Properties predicted by machine learning for real and hypothetical materials (not calculations)

Calculations on YGeO<sub>3</sub> (Pnma, orthorhombic) with ML-r2SCAN+U yield an elastic tensor component C<sub>33</sub> of 210 GPa.

With ML-r²SCAN, we obtain for La2Ag4Zn3Mg (P-4m2) an elastic tensor component C<sub>33</sub> of 84 GPa.

With ML-r²SCAN, we obtain for Mn8Zn18Co3Si4Ni2 (Immm) an elastic tensor component C<sub>33</sub> of 195 GPa.

Calculations on Li13Sb5 (P-3m1) with ML-r²SCAN yield an elastic tensor component C<sub>33</sub> of 83 GPa.

With ML-r²SCAN, we obtain for ScNiAu<sub>2</sub> (P4/mmm, tetragonal) an elastic tensor component C<sub>33</sub> of 188 GPa.

Calculations on K3Ca2USe6 (C2/m) with ML-r2SCAN+rVV10 yield an elastic tensor component C<sub>33</sub> of 60 GPa.

Calculations on Ca2Co3PtSi4 (P-4m2) with ML-r²SCAN yield an elastic tensor component C<sub>33</sub> of 191 GPa.

With ML-r2SCAN+rVV10, we obtain for Ba2SiAgSn (C2/m) an elastic tensor component C<sub>33</sub> of 56 GPa.

Calculations on cobalt metaborate (P4<sub>2</sub>/m, tetragonal) with ML-r2SCAN+U yield an elastic tensor component C<sub>33</sub> of 440 GPa.

With ML-r2SCAN+rVV10, we obtain for SrInPbBi (Pmmm, orthorhombic) an elastic tensor component C<sub>33</sub> of 59 GPa.

Calculations on Zn<sub>2</sub>YSbO<sub>6</sub> (P2<sub>1</sub>/c, monoclinic) with ML-r²SCAN yield an elastic tensor component C<sub>33</sub> of 259 GPa.

Calculations on ZnFeV(CrO4)2F2 (P-1) with ML-r2SCAN+U yield an elastic tensor component C<sub>33</sub> of 211 GPa.